Al₄Zn₂Ga₂Cu in P6₃mc was studied in ML-DFT (PBEsol), where its phonon-limited resistivity at 300 K equals 8.3 μΩ cm.

Within ML-DFT (r2SCAN), Rb₂BaMgAl₂P₄ in P2/c is found to have a mean lattice thermal conductivity with one isotope of each element at 300 K by the Boltzmann equation in r2SCAN of 2.10 W/(m K).

the NiTe₂–monolayer BiOI interface was studied in ML-r2SCAN+rVV10, where its unrelaxed work of separation equals 0.24 J/m².

Within ML-r2SCAN+rVV10, K₄NaLiP₁₈ in P1 is found to have a bulk modulus of 16.1 GPa.

Within ML-HSE06 with spin–orbit coupling, In0.25Al0.75As/Al0.8125Ga0.1875As0.625P0.375 on Ge(110) (remark: this method failed a lab check) is found to have an electron barrier from the first layer into the second of 0.01 eV.

YZn₂GeN in Cmcm was studied in ML-DFT (r2SCAN), where its shear modulus equals 51 GPa.

A dilute V solute in fcc Ge was studied in ML-DFT (r2SCAN), where its heat of solution from its element equals 0.64 eV.

Within an ML model of a learned potential, amorphous As₅₀Te₃₇Si₇Ga₆ is found to have a density of 4.94 g/cm³.